Rough figures, taken from calculations and perturbed at random.

Property: migration barrier for 3D percolation; system: vanadium migration by the interstitial mechanism in Y3Al5O12 (Ia-3d, garnet, charge +4, unpaired electrons: 1) (remark: In r2SCAN a form with the displaced host atom further from the guest, or the host further rearranged, lies up to 0.2 eV below the lowest compact form); approximate HSE value: 1.06 eV.
Evaluating the pair binding energy (Fermi energy at the valence band edge, isolated defects minus complex) for a defect pair of a Ga-on-As antisite and substitutional Sn on the Ga site (Ga_As–Sn_Ga) in gallium arsenide (GaAs) (remark: Ga_As–Sn_Ga(+1) can rearrange into a lower defect) with approximate HSE gives about 0.47 eV.
The predicted free energy of grain boundary segregation for Al in Ru at 600 K, using approximate r²SCAN, is about -0.6 eV.
The predicted upper bound to the energy barrier for 2D migration in the (0 0 1) plane for migration of the Zr_Ga–V_Ga pair in β-gallium oxide (2- charge state) (remark: r2SCAN's barrier changed by -0.36 eV from the smaller supercell to the larger, so it may not be converged in the cell's size), using approximate r²SCAN, is about 3.1 eV.
For the Na2Se(111)/Ag3PSe4(010) heterojunction, the approximate r²SCAN+rVV10 with HSE06 band edges VBO (Na2Se relative to Ag3PSe4) is -0.16 eV.
Method: approximate PBE0; property: pair binding energy (V_O× + V_O× -> (V_O–V_O)×, isolated defects minus complex); structure: an oxygen divacancy (V_O–V_O) in sapphire (alumina); value: 0.61 eV.
Approximate r²SCAN charge-state transition level (1+/0) referenced to the VBM for a defect pair of substitutional Be on the Al site and substitutional Si on the Al site (Be_Al–Si_Al) in aluminum nitride (AlN): 0.42 eV.
For Hf2Te(100)/CaCrO4(101) (remark: this method failed a lab check: a barrier's change between two metals on one substrate), the approximate r²SCAN+rVV10 with HSE06 band edges n-type SBH is 0.2 eV.
Evaluating the metastable charge-state transition level (1+/0) referenced to the VBM for a defect pair of an O-site vacancy and a H interstitial defect (V_O–H_i) in alpha-alumina (#167) (remark: the atom fills the vacancy) with approximate r²SCAN gives about 5.87 eV.
In the case of a defect pair of substitutional N on the O site and substitutional Y on the Hf site (N_O–Y_Hf) in HZO (HfZrO4) (#7, compositionally ordered alloy) (remark: the host may rearrange around N_O–Y_Hf(+4); N_O–Y_Hf(+4) may not be converged; the host may rearrange around N_O(+5); N_O(+5) may not be converged), the pair binding energy (N_O••••• + Y_Hf′ -> (N_O–Y_Hf)••••, isolated defects minus complex) from approximate PBE0 is 0.8 eV.
The change in band offsets (germanium relative to silicon) that approximate r²SCAN assigns to Pb in place of Ge or Si at the interface of Ge on Si(110) (0.8×10¹⁴ per cm²) is about -0.01 eV.
